# ML estimates for possibly hypothetical materials (not calculations)

KCaGaNF (P4/nmm, #129) was studied in ML-DFT (r2SCAN), where its ρ·λ equals 43.2 ×10⁻¹⁶ Ω m². Within ML-DFT (r2SCAN), ZrAgOs (Pnma) is found to have a ρ·λ of 17.6 ×10⁻¹⁶ Ω m². Within ML-DFT (r2SCAN), Al$_{2}$Au$_{2}$Cu (P-62m, #189) is found to have a ρ·λ of 13.7 ×10⁻¹⁶ Ω m². Within ML-DFT (r2SCAN), HfTa$_{2}$Sn (Cmcm, #63) is found to have a ρ·λ of 16.9 ×10⁻¹⁶ Ω m². Within ML-r²SCAN+U, Cu$_{2}$MnSbO$_{4}$ (P-3m1, #164) is found to have a ρ·λ of 55.1 ×10⁻¹⁶ Ω m². Within ML-DFT (r2SCAN), SrMg2Ir3Rh17 (I-4m2) is found to have a ρ·λ of 11.1 ×10⁻¹⁶ Ω m². Within ML-DFT (r2SCAN), HfPt$_{4}$Zn$_{3}$ (I4/mmm, #139) is found to have a ρ·λ of 19.8 ×10⁻¹⁶ Ω m². Within ML-DFT (r2SCAN), CaZrNi$_{2}$N$_{2}$ (P6$_{3}$/mmc, #194) is found to have a ρ·λ of 18.4 ×10⁻¹⁶ Ω m². ScIrGa4 (Cmcm) was studied in ML-DFT (r2SCAN), where its ρ·λ equals 16.9 ×10⁻¹⁶ Ω m². Ta$_{2}$MnGe$_{3}$Ir$_{3}$ (Pnma, #62) was studied in ML-DFT (r2SCAN), where its ρ·λ equals 33.4 ×10⁻¹⁶ Ω m². Ag$_{9}$SnGa$_{2}$ (P4/mmm, #123) was studied in ML-DFT (r2SCAN), where its ρ·λ equals 10.6 ×10⁻¹⁶ Ω m². TiNi14Ga (Amm2) was studied in ML-DFT (r2SCAN), where its ρ·λ equals 12.0 ×10⁻¹⁶ Ω m².